Estimates for ideal, clean interfaces

1. film of LaRh$_{2}$(110) on Ti$_{2}$O(0001): ML-r2SCAN+rVV10 work of separation 4.55 J/m²
2. Pm-3m MgAu(110) on P-31c Ti3O(0001): ML-r2SCAN+rVV10 work of separation 3.05 J/m²
3. film of TiSi$_{2}$(010) (Cmcm) on HfPdSn(110): ML-r2SCAN+rVV10 (remark: this method failed a lab check: work of separation) work of separation 2.8 J/m²
4. film of MoSi$_{2}$(001) on SrSi$_{6}$N$_{8}$(100): ML-r2SCAN+rVV10 (remark: this method failed a lab check: work of separation) work of separation 2.17 J/m²